# Estimates from a network trained on simulations for possibly hypothetical materials (not calculations)

A (001)-oriented surface of tetragonal Al2 Hf1 Nb1 (I4/m, no. 87) was studied in an ML model of the study of adsorption in HSE06+D4 (starting from r²SCAN's structures), where its HSE06-D4 adsorption energy of CO equals -2.6 eV.
Within an ML model of the study of adsorption in HSE06+D4 (starting from r²SCAN+rVV10's structures), a (210)-oriented surface of cubic Al1 Ba1 Pd1 (P2$_1$3, no. 198) is found to have a HSE06+D4 adsorption energy of sulfur of -2.7 eV.